Estimates, from a fitted model

Columns: ML-estimated band gap energy [eV]; ML-estimated Debye temperature [K]
SnS8Zr2I3N 1.6 172
Cr2Cd(Sb2O7)2 2.5 495
NCl4 3.5 158
Mn0.98Ge0.02O 3.9 504
Ba0.9Sr0.1O 4.2 288
Cd0.45Ni0.55S 0.9 269
Cs3AlGa3H15 5.5 191
Cr4CoS7 0.70 397
KCa2Ta0.6Nb2.4O10 3.6 442
GdH2BrO5 4.9 302
Cs0.45Cr2.55Se4 0.78 249
Li0.5Zn0.5Ge1.85Ga0.15N3 3.4 587
KV0.92Nb0.08P2S7 1.7 220
La0.92Ho0.08H2.9 2.0 382
K2TaAgSe4 2.3 135
Ba(AuS)3 2.1 131
Cs3Ni2F7 4.7 228
Sr0.1Pb0.9Se 0.43 174
Rb2Gd2Sb2S9 2.1 205
orthorhombic BaNd0.75Bi0.25IO2 (#63) 3.5 206
TiV0.4P0.6O4 2.0 555
Sr0.8Ca0.2F2 10.6 395
BaNdAuSe3 2.0 193
BaW4P2O16 2.4 337
MnNb2O7S 2.5 385
Si0.1TePb0.9 0.37 167
HoCuCa0.0285Sr0.0015O2 3.6 325
K3Zn(BO2)5 4.2 378
CdSr5Se6 3.0 235
Sr2GdTi2N5 1.6 436
Pr12Ti3B2S12O15 1.6 334
KYSe2 3.3 256